Calculated results with some random noise added

wurtzite GaN (P63mc), B on Ga's site next to a vacancy of N by approximate HSE06 → binding energy with pair and constituents neutral 1.3 eV